Machine-learning estimates, not calculations

With estimated r2SCAN+rVV10, we obtain for dysprosium(0001)/Sc4C3(110) (remark: this method failed a lab check: work of separation) a work of separation of 2.6 J/m².

Calculations on lanthanum gallate (100)/zinc germanium nitride (010) with estimated r2SCAN+rVV10 yield a work of separation of 1.7 J/m².

Calculations on P6/mmm TaB2(0001) on Pnma NiSi(001) with estimated r2SCAN+rVV10 yield a work of separation of 4.4 J/m².

Calculations on LaPd3(100)/diplatinum silicide (112) with estimated r2SCAN+rVV10 yield a work of separation of 3.1 J/m².

Calculations on rhodium(111)/dicesium trisulfide (110) with estimated r2SCAN+rVV10 (remark: this method failed a lab check: work of separation) yield a work of separation of 1.1 J/m².

Calculations on niobium(110)/iron diphosphide (101) with estimated r2SCAN+rVV10 (remark: this method failed a lab check: work of separation) yield a work of separation of 4.9 J/m².

With estimated r2SCAN+rVV10, we obtain for bismuth ruthenate (100)/VIr3(100) a work of separation of 2.8 J/m².

With estimated r2SCAN+rVV10, we obtain for erbium(0001)/tantalum diboride (10-11) a work of separation of 3.5 J/m².

Calculations on Ni3Sn4(20-1)/cubic cadmium sulfide (110) with estimated r2SCAN+rVV10 (remark: this method failed a lab check: work of separation) yield a work of separation of 1 J/m².

Calculations on platinum(110)/Ba3SnO(110) with estimated r2SCAN+rVV10 yield a work of separation of 2.8 J/m².

With estimated r2SCAN+rVV10, we obtain for I41/amd ZrSiO4(110) on C2/c YNbO4(010) a work of separation of 1 J/m².

With estimated r2SCAN+rVV10, we obtain for zinc selenide (110)/NaInSe2(01-12) a work of separation of 0.5 J/m².

Calculations on platinum diselenide (0001)/lead telluride (110) with estimated r2SCAN+rVV10 (remark: this method failed a lab check: work of separation) yield a work of separation of 0.4 J/m².

Calculations on the boron oxide (01−11) (trigonal boria structure)/nickel monoaluminide (110) interface with estimated r2SCAN+rVV10 (remark: this method failed a lab check: a work of adhesion's change between two substrates) yield a work of separation of 0.5 J/m².

Calculations on Ce(001) on Nb-ended Nb2AlC(0001) (211 MAX structure) with estimated r2SCAN+rVV10 (remark: this method has passed no lab check, and failed one on pairs that react) yield a work of separation of 3.4 J/m².

With estimated r2SCAN+rVV10, we obtain for barium telluride (100)/silver chloride (100) a work of separation of 0.7 J/m².